Estimates for ideal, clean interfaces

ML-r2SCAN+rVV10 run on P63/mmc Cr2AlC(10-10) on Fm-3m Ag(110) finished: work of interfacial separation = 1.77 J/m2